Estimates from a network trained on simulations

1. AuSn (0001) (P6<sub>3</sub>/mmc) deposited on CoAl<sub>2</sub>O<sub>4</sub> (100) (Fd-3m): ML-r2SCAN+rVV10 with HSE06 band edges (remark: this method failed a lab check) electron barrier height 2.7 eV